AlSrLi4 (P6/mmm), (10-10) face | ML-r2SCAN | E_vac − EF: 2.70 eV
Al2O3 with a ZrCa overlayer | ML-r2SCAN (remark: a learned potential made the glass) | unrelaxed work of separation: 2.81 J/m²
UMgCa2S6 (P21/c) | ML-HSE06 | ion-clamped dielectric constant: 6.12
Li3Mg4Zr2Al3Cu5 (I-4m2) | ML-r2SCAN | G-modulus: 52 GPa
Y2ScO4HSe (R-3m) | ML-r2SCAN+rVV10 | G-modulus: 50 GPa
amorphous As34Sb24Se15Te27 | ML-HSE06 (remark: a learned potential made the glass) | predicted electronic band gap ignoring tail states: 1.43 eV
ordered CdGeAs0.5P1.5 (C2) | ML-r2SCAN | static dielectric constant: 13.9
Ac3YRb4O8 (P41) | ML-r2SCAN | static dielectric constant: 18.2